Task: estimate the ML-r2SCAN+rVV10 result for amorphous Hf52In23Sn13Ga12 oxide (remark: a learned potential made the glass).
Answer: energy of formation from the elements -2.84 eV per atom

Q: What does ML-r2SCAN give for Ge-Ni glass (46 at.% Ni, balance Ge) (remark: a learned potential made the glass)?
A: The energy of formation from the elements is -0.02 eV per atom.